Properties predicted by machine learning for possibly hypothetical materials.

We ran ML-r2SCAN+SOC on SrZn3GeN4 in I4_1/a and found that its spin splitting of the conduction band is 0.0 meV.
We ran ML-r2SCAN+SOC on arsenic monoselenide in C2 and found that its spin splitting of the conduction band is 19.6 meV.
We ran ML-r2SCAN+SOC on C8H8BrO3S in C2 and found that its spin splitting of the conduction band is 0.1 meV.
When CsAsS2 in Pbca is calculated with ML-r2SCAN+SOC, the spin splitting of the conduction band is 0.0 meV.
When Na4CrMo3O14 in Pmn21 is calculated with ML-r2SCAN+SOC, the spin splitting of the conduction band is 0.2 meV.
When RbBaLiH4 in P3m1 is calculated with ML-r2SCAN+SOC, the spin splitting of the conduction band is 0.2 meV.
When BaSrSO5 in C2/m is calculated with ML-r2SCAN+SOC, the spin splitting of the conduction band is 0.0 meV.
We ran ML-r2SCAN+SOC on B16H20O2 in P-1 and found that its spin splitting of the conduction band is 0.0 meV.
When C18H18ClFeO in P3 is calculated with ML-r2SCAN+SOC, the spin splitting of the conduction band is 0.2 meV.
We ran ML-r2SCAN+SOC on BiInCdI6 in P-31c and found that its spin splitting of the conduction band is 0.0 meV.
When C4H4BrLiO5 in P2_1/c is calculated with ML-r2SCAN+SOC, the spin splitting of the conduction band is 0.0 meV.
When RbIF2 in R-3m is calculated with ML-r2SCAN+SOC, the spin splitting of the conduction band is 0.0 meV.